The following values are all machine-learning estimates of the named functional's results, rather than calculations or measurements. Some random noise has been added.

For the dopant segregation energy (best interface site relative to the semiconductor interior, negative if the interface is preferred) for Fe at an interstitial site located at the Ge(110)/C49-TiSi2 boundary (remark: an idealized interface), the surrogate DFT (r2SCAN) value is -4.11 eV.
With the surrogate DFT (r2SCAN) functional, the segregation energy (energy change on moving the dopant from inside the semiconductor to its most stable interface site) for F at an interstitial site at an interface site in the Ca/Si(110) stack (remark: an idealized interface) works out to -3.9 eV.
The interface segregation energy (lowest-energy interface site minus semiconductor bulk site) for B substituting for Si at the plane of contact between W5Si3 and Si(111) (remark: an idealized interface), according to surrogate DFT (r2SCAN), is -1.16 eV.
For the interface segregation energy of the S_i defect at the boundary between Si(001) and a film of ScNiGa2 (remark: an idealized interface), surrogate DFT (r2SCAN) yields -2.4 eV.
For an extra S atom between lattice sites at the interface between a-Zr0.9Y0.1O1.95 and Si(001) (remark: an idealized interface; a learned potential made the glass), surrogate DFT (r2SCAN) gives the bulk-to-interface transfer energy (dopant energy at the best interface site minus that in the semiconductor) as -2.5 eV.
If you need the segregation energy per atom (most stable interface position minus a position inside the semiconductor) for a single Ga atom replacing Si in the interfacial region of CaPb3/Si(001) (remark: an idealized interface), surrogate DFT (r2SCAN) gives about -0.79 eV.
If you need the best-site segregation energy for the Pd_i defect placed at the WNi4-on-Ge(111) interface (remark: an idealized interface), surrogate DFT (r2SCAN) gives -1.7 eV.
In surrogate DFT (r2SCAN), the minimum segregation energy (interface minus semiconductor interior, at the most favourable site) associated with an extra Pd atom between lattice sites at the interface that Si(111) forms with LaSe (relaxed from COD 1539378) (remark: an idealized interface) is about -1.3 eV.
With exchange and correlation described by surrogate DFT (r2SCAN), the best-site segregation energy (interface minus semiconductor interior) for substitutional Zn on the Si site at the buried interface of V3Si-covered SiGe(110) (remark: an idealized interface) is about -0.9 eV.
The surrogate DFT (r2SCAN) segregation energy (minimum dopant energy over interface sites minus its energy within the semiconductor) for interstitial Cl at the interface of Lu on Si(110) (remark: an idealized interface) is -4.7 eV.
